ML estimates for known or invented materials (not first-principles results):

## Mg2Hf7O16 (R-3)
ML-r²SCAN, quasi-harmonic to first order results
direction-averaged linear expansion coefficient α_L(300 K) computed with the r2SCAN functional: 7.6 ppm/°C

## Hg₅Ag₃Zn₁₀Fr₆Te₃ (Fmm2)
ML-r²SCAN+rVV10, quasi-harmonic to first order results
direction-averaged linear expansion coefficient α_L(300 K) computed with the r2SCAN functional: 23.8 ppm/°C